{"compound": "interface of AlGaAs (Al fraction 0.8125) with GaAsP (P fraction 0.5625), (001) orientation, at the in-plane lattice constant of GaAs", "method": "ML-HSE06 with spin–orbit coupling", "remark": "this method failed a lab check", "valence band step from the second layer to the first layer [eV]": -0.31}
{"compound": "interface of InAlAs (In fraction 0.3125) with Ge, (001) orientation, at the in-plane lattice constant of GaAs", "method": "ML-HSE06 with spin–orbit coupling", "remark": "this method failed a lab check", "valence band step from the second layer to the first layer [eV]": -0.85}
{"compound": "interface of Al0.5Ga0.5As0.3125P0.6875 with ZnCdS (Zn fraction 0.4375), (001) orientation, at the in-plane lattice constant of GaAs", "method": "ML-HSE06 with spin–orbit coupling", "remark": "this method failed a lab check", "valence band step from the second layer to the first layer [eV]": 1.07}
{"compound": "interface of ZnSe with GaAsSb (Sb fraction 0.0625), (110) orientation, at the in-plane lattice constant of GaP0.875Sb0.125", "method": "ML-HSE06 with spin–orbit coupling", "remark": "this method failed a lab check", "valence band step from the second layer to the first layer [eV]": -1.12}
{"compound": "In0.3125Ga0.6875As0.8125Sb0.1875/Al0.875Ga0.125As0.75Sb0.25 on GaSb(001)", "method": "ML-HSE06 with spin–orbit coupling", "remark": "this method failed a lab check", "valence band step from the second layer to the first layer [eV]": 0.31}
{"compound": "interface of InGaAs (In fraction 0.4375) with AlP, (001) orientation, at the in-plane lattice constant of InAs", "method": "ML-HSE06 with spin–orbit coupling", "remark": "this method failed a lab check", "valence band step from the second layer to the first layer [eV]": 0.54}
{"compound": "Si0.46875Ge0.53125/AlAs0.5625Sb0.4375 on InP(001)", "method": "ML-HSE06 with spin–orbit coupling", "remark": "this method failed a lab check", "valence band step from the second layer to the first layer [eV]": 0.50}
{"compound": "interface of AlSb with AlAsSb (Sb fraction 0.6875), (001) orientation, at the in-plane lattice constant of InP", "method": "ML-HSE06 with spin–orbit coupling", "remark": "this method failed a lab check", "valence band step from the second layer to the first layer [eV]": 0.27}
{"compound": "interface of InAlAs (In fraction 0.6875) with AlSb, (001) orientation, at the in-plane lattice constant of InAs0.5P0.5", "method": "ML-HSE06 with spin–orbit coupling", "remark": "this method failed a lab check", "valence band step from the second layer to the first layer [eV]": -0.50}
{"compound": "interface of CdMgSe (Cd fraction 0.3125) with ZnSeTe (Te fraction 0.5), (001) orientation, at the in-plane lattice constant of MgS0.3125Se0.6875", "method": "ML-HSE06 with spin–orbit coupling", "remark": "this method failed a lab check", "valence band step from the second layer to the first layer [eV]": -1.09}
{"compound": "interface of SiGe (Ge fraction 0.84375) with SiGe (Ge fraction 0.03125), (001) orientation, at the in-plane lattice constant of Si0.90625Ge0.09375", "method": "ML-HSE06 with spin–orbit coupling", "remark": "this method failed a lab check", "valence band step from the second layer to the first layer [eV]": 0.83}
{"compound": "interface of Sn with SiGe (Ge fraction 0.78125), (001) orientation, at the in-plane lattice constant of Si0.75Ge0.25", "method": "ML-HSE06 with spin–orbit coupling", "remark": "this method failed a lab check", "valence band step from the second layer to the first layer [eV]": 0.34}
{"compound": "interface of In0.125Al0.875As0.125P0.875 with In0.125Al0.3125Ga0.5625As, (110) orientation, at the in-plane lattice constant of GaAs", "method": "ML-HSE06 with spin–orbit coupling", "remark": "this method failed a lab check", "valence band step from the second layer to the first layer [eV]": -0.72}
{"compound": "interface of SiGe (Ge fraction 0.25) with SiGe (Ge fraction 0.53125), (001) orientation, at the in-plane lattice constant of Si0.5Ge0.5", "method": "ML-HSE06 with spin–orbit coupling", "remark": "this method failed a lab check", "valence band step from the second layer to the first layer [eV]": -0.17}
{"compound": "interface of In0.25Al0.125Ga0.625As with MgSSe (Se fraction 0.1875), (110) orientation, at the in-plane lattice constant of GaSb", "method": "ML-HSE06 with spin–orbit coupling", "remark": "this method failed a lab check", "valence band step from the second layer to the first layer [eV]": 1.99}
{"compound": "interface of Al0.0625Ga0.9375As0.1875Sb0.8125 with In0.125Al0.875As0.5Sb0.5, (001) orientation, at the in-plane lattice constant of In0.625Al0.375As", "method": "ML-HSE06 with spin–orbit coupling", "remark": "this method failed a lab check", "valence band step from the second layer to the first layer [eV]": 0.64}
{"compound": "interface of InGaAs (In fraction 0.6875) with In0.6875Al0.3125As0.5P0.5, (001) orientation, at the in-plane lattice constant of In0.6875Ga0.3125As", "method": "ML-HSE06 with spin–orbit coupling", "remark": "this method failed a lab check", "valence band step from the second layer to the first layer [eV]": 0.29}
{"compound": "interface of InAlN (In fraction 0.1875) with AlGaN (Al fraction 0.1875), (10−10) orientation, at the in-plane lattice constant of GaN", "method": "ML-HSE06 with spin–orbit coupling", "remark": "this method failed a lab check", "valence band step from the second layer to the first layer [eV]": -0.23}
{"compound": "interface of AlAs with In0.125Al0.6875Ga0.1875As, (110) orientation, at the in-plane lattice constant of GaAs", "method": "ML-HSE06 with spin–orbit coupling", "remark": "this method failed a lab check", "valence band step from the second layer to the first layer [eV]": -0.25}
{"compound": "interface of GaSb with In0.125Al0.875As0.125Sb0.875, (001) orientation, at the in-plane lattice constant of GaSb", "method": "ML-HSE06 with spin–orbit coupling", "remark": "this method failed a lab check", "valence band step from the second layer to the first layer [eV]": 0.43}
{"compound": "interface of Zn0.1875Mg0.8125Se0.625Te0.375 with In0.625Ga0.375As0.6875Sb0.3125, (110) orientation, at the in-plane lattice constant of GaAs", "method": "ML-HSE06 with spin–orbit coupling", "remark": "this method failed a lab check", "valence band step from the second layer to the first layer [eV]": -1.39}
{"compound": "interface of ZnCdSe (Zn fraction 0.25) with GaSb, (001) orientation, at the in-plane lattice constant of GaSb", "method": "ML-HSE06 with spin–orbit coupling", "remark": "this method failed a lab check", "valence band step from the second layer to the first layer [eV]": -1.37}
{"compound": "interface of GaAsSb (Sb fraction 0.6875) with GaAsSb (Sb fraction 0.0625), (001) orientation, at the in-plane lattice constant of GaAs", "method": "ML-HSE06 with spin–orbit coupling", "remark": "this method failed a lab check", "valence band step from the second layer to the first layer [eV]": 0.75}
{"compound": "interface of InGaSb (In fraction 0.1875) with In0.125Al0.1875Ga0.6875As, (001) orientation, at the in-plane lattice constant of InP", "method": "ML-HSE06 with spin–orbit coupling", "remark": "this method failed a lab check", "valence band step from the second layer to the first layer [eV]": 0.90}